HfNbV (space group I4/mmm), (001) surface by ML-r²SCAN -> workfunction 3.38 eV
Ti4VCrO12 (space group Pnma, No. 62) by ML-r²SCAN+U -> predicted band gap Eg 1.29 eV
Hf0.6Zr0.19Al0.11La0.1O1.9 glass by ML-r²SCAN with HSE06's shift (remark: a learned potential made the glass; this method failed a lab check) -> predicted Tauc gap 5.41 eV
Ba3CoTa2O9 (space group P21/m, No. 11) by ML-r²SCAN+U and HSE06 -> high-frequency dielectric constant 4.27
amorphous AlO1.29N0.14 on an InAlAs2 substrate by ML-r²SCAN with hybrid band edges (remark: a learned potential made the glass; this method failed a lab check) -> conduction-band edge of Al1O1.29N0.14 above that of InAlAs2 1.72 eV
Cd2Hg8Te2SeS7 (space group P-42m, No. 111) by ML-PBEsol -> elastic shear modulus 14.0 GPa
amorphous Y60Al28Zr12 oxide by ML-r²SCAN+rVV10 (remark: a learned potential made the glass) -> formation energy per atom -3.66 eV/atom
ZrMoC (space group P4/nmm, No. 129) by ML-PBEsol -> predicted band gap Eg 0.00 eV
Cs4KTlTi2O7 (space group P21) by ML-r²SCAN+U (remark: without LO-TO splitting) -> ω_max(Γ) 807 cm-1
Be3Zn3Sn8As6P12 (space group I-4, No. 82), P vacancy by ML-r²SCAN with HSE06 band edges (remark: further charges may be stable) -> (0/+) donor level above the valence band 0.28 eV
CaGaAtO6 (space group P-31c, No. 163) by ML-r²SCAN -> average electron effective mass 0.70 m₀
Pa(OH)5·H2O (space group Cm), (010) surface by ML-r²SCAN+rVV10 -> surface energy per unit area 0.54 J m⁻²
Nb3VMo8 (space group Immm, No. 71) by ML-r²SCAN -> predicted band gap Eg 0.00 eV
Eu2BaCoO7 (space group Imma, No. 74) by ML-r²SCAN+U -> ħω_p 1.05 eV
CaSi2 (space group I4/mmm, No. 139), interchange of one Si atom and one Ca atom, charge: 0 by ML-r²SCAN -> ΔE for site exchange of a nearby atom pair 3.08 eV
SrNiCo5O12 (space group P1, No. 1) by ML-r²SCAN+U+rVV10 -> effective mass of a hole (m*h) 5.2 m₀
Hf0.83Si0.13Sr0.04O1.96 glass by ML-r²SCAN+rVV10 (remark: a learned potential made the glass) -> density ρ 8.35 g/cm^3
BaCo(TeO3)2 (space group Pnma, No. 62) by ML-r²SCAN+U -> average electron effective mass 2.01 m₀
Ba2GaSnN (space group P21/m), (10-1) surface by ML-r²SCAN -> surface energy per unit area 0.53 J m⁻²
AlSi3C3N (space group Pmn21) by ML-r²SCAN -> ΔHf -0.58 eV/atom
BaSnO3/LaScO3 on PbHfO3(001) by an ML model of a dielectric-dependent hybrid with spin–orbit coupling (remark: this method failed a lab check) -> conduction-band edge of LaScO3 above that of BaSnO3 3.45 eV
TiSi2(010) (Cmcm) contact on tetragonal SrMoO4(101) by ML-r²SCAN+rVV10 with HSE06 band edges (remark: this method failed a lab check) -> Schottky barrier Φn 0.52 eV
LaPtAuSn2 (space group P21/m) by ML-r²SCAN -> bulk elastic modulus 103 GPa
Cr (space group Pm-3n), dilute Pt solute by ML-r²SCAN -> solution enthalpy referenced to the pure solute element -0.24 eV
Pt3In5 (space group C2/m, No. 12) by ML-r²SCAN -> elastic shear modulus 36.7 GPa
(Nd,La)Ox-inserted amorphous SiO2/HfO2 (inserted cations: 75% Nd, 25% La) by ML-r²SCAN (remark: a learned potential made the glass; this method failed a lab check; the HfO2 is largely crystalline) -> shift in threshold voltage -0.597 V
aluminum silicon titanium oxynitride glass (Si/(Al+Si+Ti) = 0.38, Ti/(Al+Si+Ti) = 0.07, N/(N+O) = 0.28) by an ML model of a learned potential -> density ρ 2.85 g/cm^3
Li4Ca2ZnSi2N6 (space group C2/m, No. 12), N vacancy by ML-HSE06 (remark: further charges may be stable) -> (-/0) acceptor level above the valence band 3.65 eV
C10H10B2N4 (space group P21/m, No. 11) by ML-r²SCAN+rVV10 -> average electron effective mass 3.3 m₀
Li2AgSbS4 (space group I-4, No. 82) by ML-r²SCAN+D4 -> elastic shear modulus 13.8 GPa
Na6Pb2Se9S2 (space group P3, No. 143) by ML-r²SCAN -> r2SCAN-calculated ε_inf 6.72
TaOF3 (space group Cmcm, No. 63), Ta-site Mo, under the most favorable growth conditions for the defect by ML-r²SCAN+rVV10 with HSE06 band edges (remark: further charges may be stable) -> formation energy with the Fermi level at midgap -0.53 eV